Neural-network predictions (not simulated directly):

[ML-r²SCAN] amorphous As49Ge7Sb8Te36 (remark: a learned potential made the glass): total dielectric constant (electronic + ionic) = 24.2